Machine-learning estimates, not calculations

Q: What does estimated r2SCAN+rVV10 give for a TaN(10-11) [P-62m]/NbIr3(110) junction?
A: The separation work is 4.17 J/m2.

Q: What does estimated r2SCAN+rVV10 give for Pnma TiSi(210) on P63mc ZnO(10-10) (remark: this method failed a lab check: work of separation)?
A: The separation work is 1.91 J/m2.

Q: What does estimated r2SCAN+rVV10 give for a Nb3Ge(100)/bcc W(110) junction?
A: The separation work is 4.63 J/m2.

Q: What does estimated r2SCAN+rVV10 give for an InTaO4(010)/MgTe2(100) junction?
A: The separation work is 1.05 J/m2.

Q: What does estimated r2SCAN+rVV10 give for Cmcm ScGe2(010) on Fm-3m Ni(111)?
A: The separation work is 3.7 J/m2.

Task: estimate the estimated r2SCAN+rVV10 result for an In(110)/BiPO4(10-10) junction (remark: this method failed a lab check: work of separation).
Answer: separation work 0.57 J/m2

Task: estimate the estimated r2SCAN+rVV10 result for a VIr3(111)/WB2(0001) junction.
Answer: separation work 5.97 J/m2

Task: estimate the estimated r2SCAN+rVV10 result for a BiO2(100)/MgTiO3(01-12) junction.
Answer: separation work 1.15 J/m2

Q: What does estimated r2SCAN+rVV10 give for a Bi2O2Se(101)/PbTi3O7(100) junction?
A: The separation work is 0.54 J/m2.

Q: What does estimated r2SCAN+rVV10 give for Fm-3m RbCl(110) on I41/a ZrGeO4(112)?
A: The separation work is 0.61 J/m2.

Q: What does estimated r2SCAN+rVV10 give for Pm-3m PrCd(110) on P63/mmc Tm(0001)?
A: The separation work is 2.12 J/m2.

Task: estimate the estimated r2SCAN+rVV10 result for La2SiO5(100) with an Al(111) overlayer (remark: this method failed a lab check: a work of adhesion's change between two substrates).
Answer: ideal work of separation (W_sep) 1.03 J/m2

Task: estimate the estimated r2SCAN+rVV10 result for a MgAl2O4(100)/GaAs(100) junction.
Answer: separation work 2.2 J/m2

Q: What does estimated r2SCAN+rVV10 give for a Hf(10-11)/LaRhO3(100) junction (remark: this method failed a lab check: work of separation)?
A: The separation work is 5.64 J/m2.

Task: estimate the estimated r2SCAN+rVV10 result for a TiAl(001)/Ta3S2(010) junction.
Answer: separation work 2.7 J/m2

Q: What does estimated r2SCAN+rVV10 give for a RuB2(100)/Zn(0001) junction?
A: The separation work is 2.26 J/m2.

Q: What does estimated r2SCAN+rVV10 give for a TaC(100)/Pt5Se4(001) junction?
A: The separation work is 1.44 J/m2.

Q: What does estimated r2SCAN+rVV10 give for a Nb3B4(101)/SnS2(0001) junction (remark: this method failed a lab check: work of separation)?
A: The separation work is 2.29 J/m2.

Task: estimate the estimated r2SCAN+rVV10 result for an Ag(111)/V3Ge(111) junction.
Answer: separation work 2.51 J/m2

Q: What does estimated r2SCAN+rVV10 give for a Cr5B3(112)/K(111) junction?
A: The separation work is 1.51 J/m2.

Q: What does estimated r2SCAN+rVV10 give for P21/c MoO2(010) on R-3m B13C2(0001)?
A: The separation work is 4.09 J/m2.

Q: What does estimated r2SCAN+rVV10 give for a CoSn(0001)/LaNi2(111) junction?
A: The separation work is 3.38 J/m2.

Task: estimate the estimated r2SCAN+rVV10 result for a ZrH2(101)/MgAu(110) junction.
Answer: separation work 1.75 J/m2

Task: estimate the estimated r2SCAN+rVV10 result for a CoSi(100)/SrHg(110) junction.
Answer: separation work 2.02 J/m2

Q: What does estimated r2SCAN+rVV10 give for a NbPd3(001)/As2Te3(100) junction (remark: this method failed a lab check: work of separation)?
A: The separation work is 2.95 J/m2.

Q: What does estimated r2SCAN+rVV10 give for a MgO(100)/Rb2CaH4(001) junction?
A: The separation work is 0.28 J/m2.

Task: estimate the estimated r2SCAN+rVV10 result for NbC(001) with a Ni(111) overlayer (remark: this method has passed no lab check, and failed one on pairs that react).
Answer: ideal work of separation (W_sep) 3.14 J/m2

Task: estimate the estimated r2SCAN+rVV10 result for an InTe(110)/Re(10-11) junction.
Answer: separation work 2.48 J/m2

Q: What does estimated r2SCAN+rVV10 give for a MnGa(001)/ScSb(100) junction?
A: The separation work is 2.12 J/m2.

Task: estimate the estimated r2SCAN+rVV10 result for a K(110)/LuIr2(111) junction.
Answer: separation work 1.45 J/m2

Task: estimate the estimated r2SCAN+rVV10 result for a Cu2O(111)/AlN(0001)A junction.
Answer: separation work 2.87 J/m2

Task: estimate the estimated r2SCAN+rVV10 result for Ir(111) on W-ended W2B(001) (CuAl2 structure) (remark: this method has passed no lab check, and failed one on pairs that react).
Answer: ideal work of separation (W_sep) 6.28 J/m2